Estimated by a model fitted to DFT

| compound | symmetry | case | functional | remark | result |
|---|---|---|---|---|---|
| m-HfO2 | - | La_Hf-P_O complex | ML-estimated HSE06 | - | association energy for neutral defects (energy released on pairing) 2.69 eV |
| ceria (CeO2) | Fm-3m | Te on O's site next to a vacancy of O | estimated HSE06 | - | association energy for EF = Ev + Eg/2 (energy released on pairing) 1.25 eV |
| alpha-Al2O3 | R-3c | F on O's site next to Nb on Al's site | estimated HSE06 | shallow levels aren't counted | charge-state transition level (+1/0) referenced to the VBM 6.42 eV |
| tetragonal rutile SnO2 | - | Ge_Sn-W_Sn complex | estimated HSE06 | shallow levels aren't counted | charge-state transition level (+2/+1) referenced to the VBM 2.3 eV |
| anatase TiO2 | I41/amd, tetragonal | W_Ti-Li_i complex | estimated HSE06 | - | association energy for (W_Ti–Li_i)⁺¹ formed from W_Ti⁰ + Li_i⁺¹ (energy released on pairing) 0.02 eV |
| monoclinic ZrO2 | P21/c | Cd on Zr's site next to Cl on O's site | estimated HSE06 | shallow levels aren't counted | charge-state transition level (-1/-2) referenced to the VBM 5.15 eV |
| ordered Hf0.5Zr0.5O2 | Pc, monoclinic | P_Hf-S_O complex, alloy with ordered site occupancy | ML-estimated HSE06 | - | association energy for EF = Ev + Eg/2 (energy released on pairing) 1.64 eV |
| HfSiO4 | I41/amd | F on O's site next to Zr on Hf's site | ML-HSE06 | - | association energy for (F_O–Zr_Hf)⁻³ formed from F_O⁻¹ + Zr_Hf⁻¹ + e⁻ (energy released on pairing) 0.04 eV |